{"formula": "tetragonal rubidium cyanamide (Rb2CN2)", "sg": "P4_2nm, No. 102", "case": "N self-interstitial (N_i)", "xc": "ML-HSE06", "remark": "further charges may be stable", "E(0/+) - E_VBM [eV]": 1.0}
{"formula": "BaLaInO4", "sg": "P21/c", "case": "Ba on La's site", "xc": "ML-r2SCAN with HSE06 band edges", "remark": "further charges may be stable", "E(0/+) - E_VBM [eV]": 0.6}
{"formula": "rhombohedral KTbS2", "sg": "R-3m, No. 166", "case": "F substituting for S (FS)", "xc": "ML-HSE06", "remark": "further charges may be stable; 4f levels left out", "E(0/+) - E_VBM [eV]": 3.2}
{"formula": "rhombohedral CdZnO2", "sg": "R-3m, No. 166", "case": "O vacancy (VO)", "xc": "ML-HSE06", "remark": "further charges may be stable", "E(0/+) - E_VBM [eV]": 1.7}